{"formula": "Al2Mo3W3(011) slab", "sg": "P1", "xc": "ML-RPBE", "RPBE adsorption energy of C [eV]": 1.15}
{"formula": "Zr54Ti17", "sg": "Immm", "xc": "ML-DFT (r2SCAN)", "formation enthalpy [eV per atom]": 0.06}
{"formula": "junction between K0.5Ag0.5NbO3 and KTa0.5Sb0.5O3 grown on NaNbO3(001)", "xc": "an ML model of a dielectric-dependent hybrid + spin-orbit coupling", "remark": "this method failed a lab check", "CBO (second layer − the first layer) [eV]": 1.85}
{"formula": "glassy Ge30Sb5Se29S36 (at.%)", "xc": "ML-r2SCAN+D3", "remark": "a learned potential made the glass", "predicted Eg (without band tails) [eV]": 1.96}
{"formula": "Ni(111)/ML arsenene", "xc": "ML-r2SCAN+rVV10 with HSE06 band edges", "remark": "this method failed a lab check", "n-type Schottky barrier [eV]": 0.86}
{"formula": "LaTiSbO6(10-1) slab", "sg": "P2/m", "case": "from the bulk band edges", "xc": "ML-DFT (r2SCAN)", "VBM depth below vacuum [eV]": 7.23}
{"formula": "amorphous In24Te49Se27", "xc": "ML-r2SCAN+rVV10", "remark": "a learned potential made the glass", "density [g/cm^3]": 5.62}
{"formula": "K8CdSb2O10", "sg": "P-1", "xc": "ML-DFT (r2SCAN)", "bulk modulus B0 [GPa]": 45.0}